rhombohedral BCa<sub>2</sub>ClP<sub>2</sub>(0001) surface (R-3m, rhombohedral) | ML-DFT-r2SCAN | ionization potential (IP) 5.51 eV